Learned estimates of DFT results for materials that may not exist:

[ML-r²SCAN+rVV10 with HSE06 band edges] aluminum(100)/CuBSe₂(110) interface (remark: this method failed a lab check): electron barrier = 1.35 eV
[ML-r²SCAN+rVV10] cadmium(101̄0)–1L gallium telluride interface: unrelaxed work of separation = 0.32 J/m²
[ML-BEEF-vdW, on RPBE's structures] CaCoGe(101) slab (Pnma, No. 62): adsorption energy of N by BEEF-vdW = -0.38 eV
[ML-r²SCAN+rVV10 with HSE06 band edges] film of RbLaO₂(101̄4) on aluminum arsenide (100): valence offset (film less substrate) = -2.38 eV
[ML-r²SCAN+rVV10] titanium ditelluride (0001) deposited on yttrium nitride (100) (remark: this method failed a lab check): work of separation = 0.65 J/m²
[ML-DFT (r2SCAN)] BaHf₅Cu₂MoO₁₅ (Fmm2, No. 42) (remark: without LO-TO splitting): highest zone-center phonon frequency = 820 cm-1
[ML-DFT (r2SCAN)] Na₂MgSc₂Te₅ (C2/m, No. 12): electronic permittivity by r2SCAN = 7.96
[ML-r²SCAN+rVV10] HoTi₃Sn(0001) slab (P3̄, No. 147): work function = 3.50 eV
[ML-r²SCAN+rVV10] Al₂Pd₂Se₃S₃ (P2₁/c, No. 14): formation energy = -0.74 eV/atom
[ML-DFT (r2SCAN)] Sc (Im-3m), dilute Ni solute: heat of solution from its element = -0.09 eV
[ML-hybrid DFT (HSE06)] Ca₁₆PtGe₇O₃₂ (P1, No. 1): estimated band gap = 3.63 eV
[ML-DFT (r2SCAN)] Li₃GaGeO₅ (C2/m, No. 12): shear modulus = 82 GPa
[ML-r²SCAN+rVV10] Ge18H18N4O6 (Cc): estimated band gap = 1.78 eV
[ML-DFT (r2SCAN)] Mn₇MoO₁₆ (Cmce, No. 64): shear modulus = 101 GPa
[ML-DFT (r2SCAN)] CaPdGaP₂ (I4mm, No. 107): estimated band gap = 0.00 eV
[ML-DFT (r2SCAN)] H solute in Ru at 400 K: free energy of segregation to grain boundaries = -0.53 eV
[ML-DFT (r2SCAN)] Ba3As3Si2 (R-3m): shear modulus = 23.1 GPa
[ML-r²SCAN+rVV10 with HSE06 band edges] LaTa₃W₃MoS₁₄ (P6₃/m, No. 176), vacant tantalum site, at the allowed chemical potentials that minimize its formation energy (remark: further charges may be stable): formation energy with Fermi level in mid gap = 2.86 eV
[ML-DFT (r2SCAN)] Ti₃Au₄ (I4/mmm, No. 139), neutral vacant gold site, μ_Au at the Au-rich limit: formation energy = 1.69 eV
[ML-DFT (r2SCAN)] Ni₃Ta₂Ge (P6/mmm, No. 191): bulk modulus = 228 GPa
[ML-DFT (r2SCAN)] Co₂Ag(101) slab (I4/mmm, No. 139): work function = 4.32 eV
[ML-hybrid DFT (HSE06)] Ag₂HgZrSe₄(110) slab (I4̄2m, No. 121), from the bulk band edges: ionization energy = 6.24 eV
[ML-r²SCAN+rVV10] nickel(II) sulfide (101̄1) deposited on cobalt disilicide (110), lattice match 2 (remark: this method failed a lab check): work of separation = 2.07 J/m²
[ML-r²SCAN+rVV10] CZTSe(100) deposited on triclinic HZO(001) [baddeleyite (001)] (remark: this method failed a lab check): work of separation = 0.64 J/m²
[ML-r²SCAN, quasi-harmonic to first order] Cr₂WO₆ (Pbcn, No. 60): mean linear thermal expansion at 300 K by r2SCAN = 4.5 10⁻⁶/K
[ML-DFT (r2SCAN)] a-SiO₂/(Ga,Sn)Ox/a-HfO₂ (Ga:Sn = 50:50 in the interlayer) (remark: a learned potential made the glass; this method failed a lab check; the HfO2 is largely crystalline): threshold shift = 0.045 V
[ML-DFT (r2SCAN)] palladium monosilicide(101̄1) slab (P6₃/mmc, No. 194): work function = 4.77 eV
[ML-r²SCAN+rVV10] CoSi₆Ni₃Sn₃Po₂ (P4/mmm, No. 123): bulk modulus = 64 GPa
[ML-r²SCAN+rVV10] Cu₂BeSiTe₂S₂ (C2, No. 5), neutral vacant sulfur site, μ_S at the S-rich limit: formation energy = 3.01 eV
[ML-DFT (r2SCAN)] Ni (Fm-3m), dilute Cu solute: heat of solution from its element = 0.18 eV
[ML-r²SCAN+rVV10 with HSE06 band edges] InGeTe₃ (R3̄, No. 148), bromine dopant on a tellurium site, at the allowed chemical potentials that minimize its formation energy (remark: further charges may be stable): formation energy with Fermi level in mid gap = 0.39 eV
[ML-DFT (r2SCAN)] Ca3Ni on amorphous Al2O3 (remark: a learned potential made the glass): unrelaxed work of separation = 2.52 J/m²